A machine-learned model estimated all of the following values to approximate the stated functional; they are not calculations or measurements. Some random noise has been added.

ML-predicted HSE06 | Re on Si's site next to interstitial Hf in diamond cubic Si (Fd-3m) | association energy for neutral pair from neutral constituents (energy released on pairing) | about 2.2 eV
Note that the ML-predicted r2SCAN+rVV10 relaxed adhesion energy (work per area to split the interface, minimized over which surface keeps the impurity) for Fe(110) deposited over 1.3e15 atoms/cm² of carbon on rock salt-type CaO(001) (remark: this method failed a lab check: a work of adhesion's change between two substrates) is 0.75 J/m^2.
The ML-predicted HSE06 binding energy (positive if they attract) (between neutral defects) for a vanadium interstitial defect paired with a substitutional manganese impurity at the aluminum site in theta-Al2O3 is 4.05 eV.
Turning to Pt on Si's site next to interstitial Nb in zinc-blende SiGe (F-43m, an ordered alloy), the ML-predicted HSE06 pair binding energy (positive = bound) for neutral defects amounts to 1.7 eV.
Checked the ML-predicted HSE06 binding energy Eb for neutral defects (> 0 is attractive) for the Nb-Li pair (Nb_Ti–Li_i) in anatase O2Ti and got 0.37 eV.
The ML-predicted r2SCAN result for the relaxed work of separation (impurity left on the energetically preferred surface) of the Au(111)/Ta-terminated ε-Fe2N-type Ta2N(0001) interface after the addition of an amount of sulfur equivalent to 0.38 ML (remark: not checked against measurements) is 0.8 J/m^2.
When bismuth substituting for Si at the boundary between Si(110) and a film of Zr5Ge3 (remark: an idealized interface) is treated with ML-predicted r2SCAN, the interface segregation energy (lowest-energy interface site minus semiconductor bulk site) is -0.8 eV.
Using ML-predicted HSE06, we find that the interstitial-to-cluster binding energy for the defect in diamond cubic Si (Fd-3m) made by adding an interstitial tantalum atom to a single B3V defect (remark: all defects neutral) is about 4.4 eV.
For a pair made of Pd substituting for Zn and Te substituting for O in zinc oxide, ML-predicted HSE06 gives the binding energy (positive if they attract) (between neutral defects) as about 1.0 eV.
What does ML-predicted r2SCAN give for the interfacial dopant segregation energy of the Hf3Ge2/Ge(110) interface with a single titanium interstitial (remark: an idealized interface)? about -2.74 eV.
ML-predicted r2SCAN predicts the bulk-to-interface transfer energy (dopant energy at the best interface site minus that in the semiconductor) for interstitial scandium at the Si(111) face beneath a layer of HfRh (remark: an idealized interface) to be -2.8 eV.
The ML-predicted r2SCAN number for the segregation energy (dopant energy at the best interface site minus that inside the semiconductor) of a single nitrogen atom replacing Ge at the interface of Hf5Si3 on Ge(111) (remark: an idealized interface) is -4.7 eV.
